None of the values below was calculated or measured; each is a machine-learned estimate of what the named method would yield. Some random noise has been added.

Within surrogate r2SCAN, the dopant segregation energy (best interface site relative to the semiconductor interior, negative if the interface is preferred) for Bi at a site normally held by Si at the AuAl2/Si(001) interface (remark: an idealized interface) comes to -1.9 eV.
As for the V/Si(110) interface with a substitutional Bi atom (remark: an idealized interface), the solute segregation energy (energy with the dopant at its preferred interface site less that with it in the semiconductor) with surrogate r2SCAN comes out at about -0.8 eV.
What does surrogate r2SCAN give for the segregation energy of interstitial Al at the interface of Ge(111) with an overlayer of PtGe2 (remark: an idealized interface)? about -2.4 eV.
Turning to an interstitial Ag atom located at the SiGe(001)/amorphous Si0.6Ca0.4O1.16N0.29 boundary (remark: an idealized interface; a learned potential made the glass), the surrogate r2SCAN segregation energy per atom (most stable interface position minus a position inside the semiconductor) amounts to -1.9 eV.
Our surrogate r2SCAN estimate of the best-site segregation energy (interface minus semiconductor interior) for the Sb-on-Si substitution at the interface of SiGe(001) with an overlayer of Sr5Si3 (relaxed from COD 8101453) (remark: an idealized interface) is -1.6 eV.
For the Yb3Ge5 (AlB2 type with ordered vacancies)/SiGe(001) heterointerface hosting an extra Pt atom between lattice sites (remark: an idealized interface), the segregation energy (negative when the best interface site is more stable than a site inside the semiconductor) at the surrogate r2SCAN level of theory is about -3.86 eV.
Density functional theory with surrogate r2SCAN puts the minimum segregation energy (interface minus semiconductor interior, at the most favourable site) for a substitutional Sn atom in the interfacial region of VGe2/Si(111) (remark: an idealized interface) at about -0.4 eV.
The surrogate r2SCAN segregation energy (minimum dopant energy over interface sites minus its energy within the semiconductor) for an interface between amorphous Al2O3 and Si(001) containing one Ta atom in an interstitial position (remark: an idealized interface; a learned potential made the glass) is -0.1 eV.
The short answer is that the surrogate r2SCAN segregation energy (energy change on moving the dopant from inside the semiconductor to its most stable interface site) for NbGe2 on Si(110) with interstitial F at the interface (remark: an idealized interface) is about -1.4 eV.
For B occupying one Si site at the Ni3Sn4/Si(001) interface (remark: an idealized interface), the surrogate r2SCAN interfacial segregation energy (energy at the preferred interface site, taking the semiconductor interior as zero) is -0.7 eV.
Estimated dopant segregation energy for interstitial Mn at the buried interface of LaSn3 (relaxed from COD 5910073)-covered Si(001) (remark: an idealized interface) (surrogate r2SCAN): -1.43 eV.
The short answer is that the surrogate r2SCAN best-site segregation energy (interface minus semiconductor interior) for one Se atom in place of a host Ge atom sitting between the Ca5Si3 film and the Ge(111) surface (remark: an idealized interface) is -2.64 eV.
Surrogate r2SCAN predicts the interface segregation energy (referenced to the dopant inside the semiconductor, negative if the best interface site attracts it) for the B interstitial at the interface of Nb3Rh (relaxed from COD 1538197) on Si(110) (remark: an idealized interface) to be -2.6 eV.
Result for an interstitial Zn atom placed at the VIr-on-Si(111) interface (remark: an idealized interface), surrogate r2SCAN level, segregation energy (best interface site versus semiconductor bulk, negative values favour pile-up): -2.2 eV.
Question: For N substituting for Si at the boundary between Si(001) and a film of Ni2In3 (remark: an idealized interface), what is the best-site segregation energy (interface minus semiconductor interior) in surrogate r2SCAN? Answer: -2.10 eV.
With exchange and correlation described by surrogate r2SCAN, the minimum segregation energy (interface minus semiconductor interior, at the most favourable site) for Mn at an interstitial site at the interface between Gd and SiGe(110) (remark: an idealized interface) is -3.7 eV.
